face-centered cubic Al(111)/monoclinic Lu2SiO5(11-1) interface / ML-r²SCAN+rVV10 with HSE06 band edges (remark: this method failed a lab check) / n-type Schottky barrier: 1.7 eV
Im-3m V(110) on Pnma GaO2H(100) / ML-r²SCAN+rVV10 with HSE06 band edges (remark: this method failed a lab check) / n-type Schottky barrier: 0.6 eV
tetragonal CrO2(110)/cubic InAs(110) interface / ML-r²SCAN+rVV10 with HSE06 band edges (remark: this method failed a lab check) / n-type Schottky barrier: 0.1 eV
face-centered cubic Pt(111)/rhombohedral YOF(0001) interface / ML-r²SCAN+rVV10 with HSE06 band edges (remark: this method failed a lab check) / n-type Schottky barrier: 4.3 eV
Pm-3n V3Sn(100) on Pnma SrY2O4(100) / ML-r²SCAN+rVV10 with HSE06 band edges (remark: this method failed a lab check) / n-type Schottky barrier: 1.5 eV
P-6m2 WN(10-10) on R-3m NiBr2(0001) / ML-r²SCAN+rVV10 with HSE06 band edges (remark: this method failed a lab check) / n-type Schottky barrier: 1.4 eV
body-centered cubic K(110)/K2NiF4-type Ba2ZrS4(001) interface / ML-r²SCAN+rVV10 with HSE06 band edges (remark: this method failed a lab check) / n-type Schottky barrier: -0.7 eV
Pm-3m ScAl3(100) on P-3m1 ZrSe2(0001) / ML-r²SCAN+rVV10 with HSE06 band edges (remark: this method failed a lab check) / n-type Schottky barrier: 0.1 eV